# Values estimated by a neural network for possibly hypothetical materials (not calculations)

| Crystal | Symmetry | Theory | Lowest photon energy with direct absorption coefficient α_dir ≥ 1 μm⁻¹ [eV] |
|---|---|---|---|
| La₃LuO₆ | #5 | ML-r²SCAN+rVV10 shifted to the HSE06 gap | 5.22 |
| SrCa2I6 | C2/m | ML-r²SCAN+rVV10 shifted to the HSE06 gap | 4.96 |
| NaCaHoF6 | P-6 | ML-r²SCAN shifted to the HSE06 gap | 9.70 |
| GdCuOPo | #129 | ML-r²SCAN shifted to the HSE06 gap | 1.85 |
| Ra₃TcO₆ | #12 | ML-r²SCAN shifted to the HSE06 gap | 1.39 |
| Li₃Mg₂Mo₅F₂₀ | #14 | ML-r²SCAN+rVV10 shifted to the HSE06 gap | 4.42 |
| ZnBi₂PtO₆ | #146 | ML-r²SCAN shifted to the HSE06 gap | 2.73 |
| Sr₃PN | #26 | ML-r²SCAN+rVV10 shifted to the HSE06 gap | 1.86 |
| ZrO(SeO4) | C2/c | ML-r²SCAN shifted to the HSE06 gap | 4.99 |
| Ba₂₄Zr₅RuO₃₆ | #147 | ML-r²SCAN shifted to the HSE06 gap | 3.14 |
| BaMg₂(SO₄)₃ | #176 | ML-r²SCAN shifted to the HSE06 gap | 8.81 |
| K2SeF6 | Pm | ML-r²SCAN+rVV10 shifted to the HSE06 gap | 6.33 |
| RbNa₇Mn₄Br₆Cl₁₀ | #82 | ML-r²SCAN+U+rVV10 shifted to the HSE06 gap | 5.40 |
| FeGa2Te4 | I-42m | ML-r²SCAN shifted to the HSE06 gap | 1.48 |
| Tb₂TaTi₂VN₈ | #9 | ML-r²SCAN+rVV10 shifted to the HSE06 gap | 1.99 |
| GdAlF₆ | #225 | ML-r²SCAN shifted to the HSE06 gap | 9.38 |
| La₄Mo₃TiO₁₂ | #2 | ML-r²SCAN+U shifted to the HSE06 gap | 1.83 |
| Li₂HgCl₄ | #65 | ML-r²SCAN+rVV10 shifted to the HSE06 gap | 4.36 |
| RbK₂SrCl₅ | #71 | ML-r²SCAN+rVV10 shifted to the HSE06 gap | 6.24 |
| Sm₄O₄Se₃ | #38 | ML-r²SCAN shifted to the HSE06 gap | 2.35 |
| ordered Si₀.₅Ge₀.₅As | #4 | ML-r²SCAN+rVV10 shifted to the HSE06 gap | 1.66 |
| Sr₂YbTaO₆ | #14 | ML-r²SCAN shifted to the HSE06 gap | 5.05 |
| Rb₁₁Al₃V₆Bi₂O₂₈ | #164 | ML-r²SCAN shifted to the HSE06 gap | 4.53 |
| magnesium chromate | #60 | ML-r²SCAN shifted to the HSE06 gap | 3.40 |
| Na8Ni5O10 | Cm | ML-r²SCAN shifted to the HSE06 gap | 2.23 |
| PtSnO4 | I41md | ML-r²SCAN shifted to the HSE06 gap | 2.99 |
| Tl₂₄H₂₀N₂O₁₀ | #1 | ML-r²SCAN+rVV10 shifted to the HSE06 gap | 1.97 |
| CaCr₂S₄ | #227 | ML-r²SCAN shifted to the HSE06 gap | 2.85 |
| Na₂LiVCl₆ | #146 | ML-r²SCAN+U+rVV10 shifted to the HSE06 gap | 3.22 |
| C₁₀H₁₇P₃SnS₂ | #2 | ML-r²SCAN+rVV10 shifted to the HSE06 gap | 3.68 |
| Na3Mn2Hg2F12 | P21/c | ML-r²SCAN+U shifted to the HSE06 gap | 2.61 |
| Np₃Ga₂PS₉ | #36 | ML-r²SCAN shifted to the HSE06 gap | 2.01 |